Neural-network predictions for real and hypothetical materials:

a-Hf₀.₈₃Zr₀.₁₇O₁.₇₉₇N₀.₁₃₅; ML-r2SCAN+rVV10 (remark: a learned potential made the glass); density 8.94 g/cm^3
amorphous 52.7Ta₂O₅-30.5ZrO₂-16.8SiO₂ (mol%); ML-r2SCAN+rVV10 (remark: a learned potential made the glass); density 6.63 g/cm^3
Ni₆₀Co₁₀Ir₅B₂₅ amorphous alloy; ML-r²SCAN (remark: a learned potential made the glass); density 9.19 g/cm^3
amorphous Si88N12 oxynitride with 20% N; ML-r2SCAN+rVV10 (remark: a learned potential made the glass); density 2.57 g/cm^3
a-Ti₅₂Ge₁₂Se₃₆; ML-r2SCAN+rVV10 (remark: a learned potential made the glass); density 4.93 g/cm^3
amorphous Co55Ge34Ca11 oxide; ML-r2SCAN+rVV10 (remark: a learned potential made the glass); density 4.66 g/cm^3
a-Al₀.₅₃La₀.₂₅Mg₀.₁₇Hf₀.₀₅O₁.₁₃₉N₀.₂₀₁; ML-r2SCAN+rVV10 (remark: a learned potential made the glass); density 4.53 g/cm^3
amorphous 45TiO₂-29TeO₂-26WO₃ (mol%); ML-r2SCAN+rVV10 (remark: a learned potential made the glass); density 5.11 g/cm^3
a-Ta₀.₃₉Na₀.₃₃La₀.₂₈O₀.₃₂₁N₀.₈₂₆; ML-r2SCAN+rVV10 (remark: a learned potential made the glass); density 6.73 g/cm^3
amorphous 67SnO₂-24.9HfO₂-8.1In₂O₃ (mol%); ML-r2SCAN+rVV10 (remark: a learned potential made the glass); density 7.28 g/cm^3
amorphous Hf39Ti37W17Ta7 oxide; ML-r2SCAN+rVV10 (remark: a learned potential made the glass); density 6.72 g/cm^3
a-Ag₈Sb₃₉Se₅₃; ML-r2SCAN+rVV10 (remark: a learned potential made the glass); density 5.53 g/cm^3
amorphous Si82La18 oxynitride with 66% N; ML-r2SCAN+rVV10 (remark: a learned potential made the glass); density 3.73 g/cm^3
a-In₁₈Ge₅₀Se₃₂; ML-r2SCAN+rVV10 (remark: a learned potential made the glass); density 5.35 g/cm^3
a-In₁₉S₈₁; ML-r2SCAN+rVV10 (remark: a learned potential made the glass); density 3.09 g/cm^3
amorphous 83TiO₂·17BaO; ML-r2SCAN+rVV10 (remark: a learned potential made the glass); density 4.26 g/cm^3